At the ML-r2SCAN meta-GGA level, the (10-12) surface plane of Ti3Co2Ge3 (titanium cobalt germanide) (space group P6_3/mcm) shows a work function of 4.35 eV. At the ML-r²SCAN+rVV10 with HSE06 band edges level, 1L-MoSi2N4/As(01-12) (remark: this method failed a lab check) shows an electron barrier of 0.78 eV. According to ML-r²SCAN+rVV10, a tetragonal MgF2(100)/cubic BaSnO3(110) stack (remark: this method failed a lab check) has a work of separation of 1.70 J/m². At the ML-r2SCAN meta-GGA level, the Ca-Zr-Zn compound CaZr2Zn2 (space group P4/mbm) shows a plasma frequency of 2.29 eV. According to ML-r²SCAN+U and HSE06, NiMnO2 (space group C2/m) has a static dielectric constant of 13.5. At the ML-r2SCAN meta-GGA level, neutral V_Rh in Sr-In-Cu-Rh compound SrIn5Cu3Rh (space group P4/nmm) (Rh-rich conditions) shows a formation energy of 1.36 eV. At the ML-DD-RSH-CAM level, Nb_Sn in thoreaulite (SnTa2O6) (remark: further charges may be stable) shows a transition level above valence band (+1/0) of 2.32 eV. At the ML model of a dielectric-dependent hybrid + spin-orbit coupling level, β-Al0.5Ga1.5O3/β-AlIn0.5Ga0.5O3 on β-AlIn0.25Ga0.75O3(001) (remark: this method failed a lab check) shows an electron barrier from the first layer into the second of -0.27 eV. According to ML-r²SCAN+rVV10, melt-quenched amorphous Nb0.45Ti0.34W0.13Si0.08O2.355 (remark: a learned potential made the glass) has a density of 4.23 g/cm³. According to ML-r2SCAN meta-GGA, MgSc2S4 (space group Cm) (at 300 K) has an isotopically pure lattice thermal conductivity of 6.8 W/(m K). According to an ML model of a dielectric-dependent hybrid + spin-orbit coupling, the β-(In0.125Ga0.875)2O3/β-(Al0.75In0.25)2O3 interface, coherently strained to (010)-oriented β-Al0.5Ga1.5O3 (remark: this method failed a lab check) has an electron barrier from the first layer into the second of 1.05 eV. According to ML-r²SCAN+rVV10, a two-layer VCl2 slab (remark: this method failed a lab check) has a work of separation of 0.203 J/m².